{"compound": "InLi2I3", "space_group": "P-1", "method": "ML-DFT-r2SCAN", "isotropic average of the lattice thermal conductivity tensor at 300 K without isotopic disorder (phonon Boltzmann equation, r2SCAN meta-GGA) [W m-1 K-1]": 0.4}
{"compound": "In4Ca3O9", "space_group": "C2/m", "system": "at a temperature of 300 K", "method": "ML-DFT-r2SCAN", "lattice thermal conductivity without isotope scattering [W m-1 K-1]": 6}
{"compound": "ScAgBaS3", "space_group": "P2_1/m", "system": "at a temperature of 300 K", "method": "ML-DFT-r2SCAN", "lattice thermal conductivity without isotope scattering [W m-1 K-1]": 1.5}
{"compound": "ZnAl2SnN4", "space_group": "Pc", "system": "at 300 K", "method": "ML-DFT-r2SCAN", "lattice thermal conductivity without isotope scattering [W m-1 K-1]": 53}
{"compound": "LiAlGeSe4", "space_group": "I-4", "system": "at 300 K", "method": "ML-r²SCAN+rVV10", "lattice thermal conductivity without isotope scattering [W m-1 K-1]": 5}
{"compound": "Sn2PbSSe2", "space_group": "Pnma", "system": "temperature: 300", "method": "ML-r²SCAN+rVV10", "isotropic average of the lattice thermal conductivity tensor at 300 K without isotopic disorder (phonon Boltzmann equation, r2SCAN meta-GGA) [W m-1 K-1]": 1.1}
{"compound": "Ti3Y10Ba5Si2O30", "space_group": "P-1", "system": "at a temperature of 300 K", "method": "ML-DFT-r2SCAN", "lattice thermal conductivity without isotope scattering [W m-1 K-1]": 2.2}
{"compound": "CaSr2Si2O7", "space_group": "P-42_1m", "system": "at a temperature of 300 K", "method": "ML-DFT-r2SCAN", "lattice thermal conductivity without isotope scattering [W m-1 K-1]": 1.8}